At the ML-r²SCAN level, V5Ge3N (space group P-421m) shows a Drude plasma frequency of 1.9 eV.

According to ML-r²SCAN, Sn3ZnY5 (space group P63/mcm) has a Drude plasma frequency of 2.2 eV.

According to ML-r2SCAN+rVV10, IrTi3Se8 (space group R-3m) has a Drude plasma frequency of 2.3 eV.

According to ML-r²SCAN, ZrMgLu2N (space group P4/mmm) has a Drude plasma frequency of 3.5 eV.